Surrogate-model predictions

We ran surrogate r²SCAN+rVV10 on VP(10-10) [P63/mmc] on a Rb2HgO2(001) [I4/mmm] substrate (remark: this method failed a lab check: work of separation) and found that its work of separation (WoS) is 0.3 J/m².

We ran surrogate r²SCAN+rVV10 on F-43m ZnTe(100) on Pm-3m BaZrO3(110) and found that its work of separation (WoS) is 0.8 J/m².

We ran surrogate r²SCAN+rVV10 on SrPd5(0001) [P6/mmm] on an AgGaTe2(110) [I-42d] substrate (remark: this method failed a lab check: work of separation) and found that its work of separation (WoS) is 2 J/m².

When ZnS(10-10) [P63mc] [4H polytype] on a PbS(111) [Fm-3m] substrate is calculated with surrogate r²SCAN+rVV10, the work of separation (WoS) is 0.3 J/m².